Output of a DFT surrogate for known or invented materials (not simulated directly).

With ML-r2SCAN+rVV10, we obtain for R-3m TlErS2(0001) on P-3m1 Ag2F(01-11) a shortest distance across of 2.75 Å.
Calculations on XeF4 (10-2)/LaScO3 (100) with ML-r2SCAN+rVV10 yield a shortest distance across of 1.94 Å.
Calculations on ZrMo2 (111)/orthorhombic BaO (100) with ML-r2SCAN+rVV10 yield a shortest distance across of 2.03 Å.
Calculations on SiSe2 (100)/ZnAl2O4 (100) with ML-r2SCAN+rVV10 yield a shortest distance across of 2.40 Å.
With ML-r2SCAN+rVV10, we obtain for CoAsS (010)/Hf (0001) a shortest distance across of 2.46 Å.
Calculations on GeS2 (001)/AlInP2 (100) [zincblende (110)] with ML-r2SCAN+rVV10 yield a shortest distance across of 2.43 Å.
With ML-r2SCAN+rVV10, we obtain for Ir (111)/Ru (10-11), coincidence cell 3 a shortest distance across of 2.60 Å.
With ML-r2SCAN+rVV10, we obtain for R-3m Bi2Te3(0001) on R-3m B(10-11) a shortest distance across of 2.24 Å.
With ML-r2SCAN+rVV10, we obtain for RbF (100)/FeSe2 (101) a shortest distance across of 3.39 Å.
With ML-r2SCAN+rVV10, we obtain for La2Zr2O7 (110)/ZrOS (110) a shortest distance across of 2.02 Å.
Calculations on Al (111)/Ag2F (10-10) with ML-r2SCAN+rVV10 yield a shortest distance across of 1.85 Å.
With ML-r2SCAN+rVV10, we obtain for Cu (111)/InBi (001) a shortest distance across of 2.60 Å.
With ML-r2SCAN+rVV10, we obtain for Fm-3m YH2(111) on Im-3m Fe(100) a shortest distance across of 1.71 Å.
Calculations on K2PtS2 (011)/IrF3 (10-11) with ML-r2SCAN+rVV10 yield a shortest distance across of 2.28 Å.
With ML-r2SCAN+rVV10, we obtain for ScGe2 (010)/ZrCoBi (110) a shortest distance across of 2.37 Å.
Calculations on HfSi2 (010)/cubic GeTe (100) with ML-r2SCAN+rVV10 yield a shortest distance across of 2.56 Å.
With ML-r2SCAN+rVV10, we obtain for W5Si3 (100)/WSi2 (001) a shortest distance across of 2.35 Å.
With ML-r2SCAN+rVV10, we obtain for R-3m GaGeTe(0001) on F-43m ZnS(111)A a shortest distance across of 3.10 Å.
Calculations on Fm-3m KF(100) on Fm-3m CdF2(111) with ML-r2SCAN+rVV10 yield a shortest distance across of 2.39 Å.
Calculations on KI (100)/Ba4Ta2O9 (10-10) with ML-r2SCAN+rVV10 yield a shortest distance across of 2.64 Å.
Calculations on P-4m2 InGaP2(100) [zincblende (110)] on F-43m SiC(110) with ML-r2SCAN+rVV10 yield a shortest distance across of 1.98 Å.
With ML-r2SCAN+rVV10, we obtain for Mg (0001)/BaSnF6 (11-20) a shortest distance across of 1.94 Å.
Calculations on hexagonal Si3N4 (10-10)/GeS (100) with ML-r2SCAN+rVV10 yield a shortest distance across of 1.89 Å.
With ML-r2SCAN+rVV10, we obtain for RbTbSe2 (10-11)/KPrTe2 (10-11) a shortest distance across of 2.95 Å.